Estimated by a model fitted to DFT

Ba2PbO4(110) grown on RbLuO2(0001); surrogate r2SCAN+rVV10; work of separation W_sep: 0.51 J/m^2
ZrGeTe4(010) grown on AlAs(110); surrogate r2SCAN+rVV10; work of separation W_sep: 0.35 J/m^2
Rh(111) grown on GdSb(100); surrogate r2SCAN+rVV10; work of separation W_sep: 3.08 J/m^2
YAg(100) grown on TiAl(110); surrogate r2SCAN+rVV10; work of separation W_sep: 2.45 J/m^2
Ta6S(001) grown on Hf3Ge2(110); surrogate r2SCAN+rVV10; work of separation W_sep: 4.35 J/m^2
LaGa2(10-12) grown on Mo2N(001); surrogate r2SCAN+rVV10; work of separation W_sep: 2.59 J/m^2
ZrSiSe(001) grown on TiSi(210); surrogate r2SCAN+rVV10; work of separation W_sep: 0.9 J/m^2
P6/mmm SrAg5(10-10) on P4/mmm MnPt(101); surrogate r2SCAN+rVV10; work of separation W_sep: 2.31 J/m^2
Tm(10-11) grown on Be(0001); surrogate r2SCAN+rVV10; work of separation W_sep: 3.07 J/m^2
SiTe2(0001) grown on LuMg(110); surrogate r2SCAN+rVV10; work of separation W_sep: 2.09 J/m^2
YAg(111) grown on TaAs2(10-1); surrogate r2SCAN+rVV10; work of separation W_sep: 2.6 J/m^2
zinc-blende BN(110) grown on SrF2(110); surrogate r2SCAN+rVV10; work of separation W_sep: 0.41 J/m^2
CoSi(100) grown on Zr3O(11-23); surrogate r2SCAN+rVV10; work of separation W_sep: 4.14 J/m^2
R-3m Cs2O(0001) on R-3m Sb2Te3(0001); surrogate r2SCAN+rVV10; work of separation W_sep: 0.46 J/m^2
Al2SiO5(101) (andalusite type) with an Os(0001) overlayer; surrogate r2SCAN+rVV10 (remark: this method failed a lab check: a work of adhesion's change between two substrates); work of separation W_sep: 1.05 J/m^2
MgAg(100) grown on NbRu(110); surrogate r2SCAN+rVV10; work of separation W_sep: 2.82 J/m^2